Read every value below as a machine-learned estimate of what the stated method would give, not as a calculation or measurement. Some random noise has been added.

We report the surrogate DFT-HSE06 E$_b$ (neutral pair from neutral constituents, positive if bound) for the Pt-Ni pair (Pt$_\text{i}$–Ni$_\text{N}$) in sinoite (Si$_2$N$_2$O) as about 5.5 eV.
As for a copper–vacancy defect pair (Cu_i–Vac_O) in bromellite (BeO), the binding energy (positive if bound) for neutral pair from neutral constituents with surrogate DFT-HSE06 comes out at 4.0 eV.
Result for the Ga_Si substitutional defect at the buried interface of Ta₀.₇Ga₀.₃O₂.₂-covered Si(100) (remark: an idealized interface; a learned potential made the glass), surrogate DFT-r2SCAN level, segregation energy (negative when the best interface site is more stable than a site inside the semiconductor): 0.2 eV.
Checked the surrogate DFT-r2SCAN segregation energy (dopant energy at the best interface site minus that inside the semiconductor) for beryllium substituting for Si at the plane of contact between Y₀.₆B₀.₄O₁.₅ and Si(100) (remark: an idealized interface; a learned potential made the glass) and got -1.29 eV.
Checked the surrogate DFT-HSE06 binding energy Eb (energy released on pairing) for neutral pair from neutral constituents for a complex of a magnesium-for-silicon substitution and interstitial carbon in zinc-blende GeSi (chemically ordered alloy) and got about 1.0 eV.
The surrogate DFT-r2SCAN best-site segregation energy for substitutional zinc at the interface between VRh (relaxed from COD 1523175) and Si(100) (remark: an idealized interface) is -2.06 eV.
Q: What is the surrogate DFT-HSE06 pairing energy for neutral defects (positive if bound) for C on Ge's site next to Te on Ge's site in diamond-cubic Ge (Fd-3m)? A: 0.8 eV.
Next is As on N's site next to interstitial W in wurtzite AlN (P63mc), where surrogate DFT-HSE06 puts the E_bind (isolated defects minus complex) for neutral pair from neutral constituents at 1.3 eV.
The surrogate DFT-HSE06 result for the binding energy of the complex (energy released on pairing) for neutral pair from neutral constituents of the platinum–ruthenium complex (Pt_i–Ru_i) in zinc-blende GaSb is 0.8 eV.
Note that the surrogate DFT-r2SCAN bulk-to-interface segregation energy for the Mn_i defect located at the Ge(100)/SiO₂ boundary (remark: an idealized interface; a learned potential made the glass) is about -1.0 eV.
We report the surrogate DFT-HSE06 pair binding energy for neutral pair from neutral constituents (positive = bound) for substitutional Ni next to an interstitial Ti atom (Ni<sub>Si</sub>–Ti<sub>i</sub>) in silicon-I as about 2.5 eV.
System: a vacancy of O next to Sb on Al's site in theta-Al2O3 (C2/m); functional: surrogate DFT-HSE06; E_bind (positive means attraction) for neutral pair from neutral constituents: 3.7 eV.
The surrogate DFT-r2SCAN data give the segregation energy (final minus initial energy as the dopant leaves the semiconductor interior for the best interface site) for the Sb/Si(111) interface with chlorine at an interstitial site (remark: an idealized interface) as about -4.2 eV.
The E_bind for neutral defects (isolated defects minus complex) for an Ag–Ta defect pair (Ag_Ge–Ta_Ge) in zinc blende SiGe (an ordered alloy), according to surrogate DFT-HSE06, is 1.23 eV.
